Estimates for ideal, clean interfaces

| formula | method | remark | work of separation [J/m²] |
|---|---|---|---|
| Ti3Al (0001) (P6_3/mmc) on top of Ta3N5 (110) (Cmcm) | ML-estimated r²SCAN+rVV10 | this method failed a lab check: work of separation | 3.4 |
| I4/mmm Mn2Au(001) on P-6m2 GaSe(0001) | ML-estimated r²SCAN+rVV10 | this method failed a lab check: work of separation | 0.9 |
| AlF3 (01-12) (R-3c) on top of SrS (100) (Fm-3m) | ML-estimated r²SCAN+rVV10 | - | 0.5 |
| I-42d ZnSnP2(110) on F-43m ZnSe(110) | ML-estimated r²SCAN+rVV10 | - | 1.4 |
| NbPd3 (101) (I4/mmm) on top of NbB2 (11-20) (P6/mmm) | ML-estimated r²SCAN+rVV10 | - | 4.3 |
| Pd (100) (Fm-3m) on top of In (001) (I4/mmm) | ML-estimated r²SCAN+rVV10 | - | 3.5 |
| P63/mmc Cd(10-11) on R-3m LiRhO2(10-14) | ML-estimated r²SCAN+rVV10 | this method failed a lab check: work of separation | 1.6 |
| Im-3m Ta(111) on I4/mmm WSi2(110) | ML-estimated r²SCAN+rVV10 | - | 4.9 |
| TbHg (110) (Pm-3m) on top of Zr3Ge (100) (P4_2/n) | ML-estimated r²SCAN+rVV10 | - | 2.7 |
| I4/mcm Co2B(101) on Pnma TiSi(210) | ML-estimated r²SCAN+rVV10 | - | 3.8 |
| Fm-3m Pd(111) on Cmcm Fe3Al2Si4(010) | ML-estimated r²SCAN+rVV10 | - | 4.4 |
| Co2MnGe (111) (Fm-3m) on top of NbAs2 (20-1) (C2/m) | ML-estimated r²SCAN+rVV10 | - | 3.2 |
| La3TaO7 (110) (Cmcm) on top of Zn2V2O7 (110) (C2/m) | ML-estimated r²SCAN+rVV10 | - | 1.4 |
| Ni (110) (Fm-3m) on top of GaN (11-20) (P6_3mc) | ML-estimated r²SCAN+rVV10 | this method failed a lab check: work of separation | 2.4 |
| NiGe (101) (Pnma) on top of NaErS2 (10-11) (R-3m) | ML-estimated r²SCAN+rVV10 | this method failed a lab check: work of separation | 1 |
| HfMo2 (111) (Fd-3m) on top of In4Te3 (010) (Pnnm) | ML-estimated r²SCAN+rVV10 | this method failed a lab check: work of separation | 2.2 |
| W (100) (Im-3m) on top of NaHF2 (01-12) (R-3m) | ML-estimated r²SCAN+rVV10 | this method failed a lab check: work of separation | 0.8 |
| Fe (100) (Im-3m) on top of ZnSe (100) (F-43m) | ML-estimated r²SCAN+rVV10 | this method failed a lab check: work of separation | 1.6 |
| Fe3O4 (100) (Fd-3m) on top of Pd3Sn (110) (Pm-3m) | ML-estimated r²SCAN+rVV10 | - | 1.7 |
| MgGeO3 (110) (C2/c) on top of TiO2 (110) (P4_2/mnm) | ML-estimated r²SCAN+rVV10 | - | 1.1 |
| InSe (0001) (P-6m2) on top of BiInO3 (010) (Pna2_1) | ML-estimated r²SCAN+rVV10 | - | 0.3 |
| Im-3m K(110) on I4/mcm W2B(211) | ML-estimated r²SCAN+rVV10 | - | 1.2 |
| SrZrN2 (10-14) (R-3m) on top of Ba2ZnSb2 (010) (Ibam) | ML-estimated r²SCAN+rVV10 | - | 0.8 |
| Sm2O2S (0001) (P-3m1) on top of MgGeN2 (100) (Pna2_1) | ML-estimated r²SCAN+rVV10 | - | 1.5 |
| Zr (0001) on a W-terminated WC (0001) substrate | ML-estimated r²SCAN+rVV10 | this method has passed no lab check, and failed one on pairs that react | 4.5 |
| Pnma AlO2H(100) on Pm-3m SrTiO3(100) | ML-estimated r²SCAN+rVV10 | - | 0.8 |
| AlB2 (0001) (P6/mmm) on top of Sm2O2Te (103) (I4/mmm) | ML-estimated r²SCAN+rVV10 | this method failed a lab check: work of separation | 1.2 |
| R-3m RbLaS2(10-14) on I-42m Cu2HgSiTe4(001) | ML-estimated r²SCAN+rVV10 | - | 0.6 |
| BaMg2As2 (0001) (P-3m1) on top of AlP (111)A (F-43m) | ML-estimated r²SCAN+rVV10 | - | 1.2 |
| Ti5Si3 (10-10) (P6_3/mcm) on top of TiW (110) (Fd-3m) [bcc (110)] | ML-estimated r²SCAN+rVV10 | - | 4.5 |
| Al3Sc (111) on a TiAl-terminated Ti3AlN (001) substrate | ML-estimated r²SCAN+rVV10 | this method has passed no lab check, and failed one on pairs that react | 2.5 |
| HfSi (210) (Pnma) on top of HfO2 (001) (P4_2/nmc) | ML-estimated r²SCAN+rVV10 | this method failed a lab check: work of separation | 1.8 |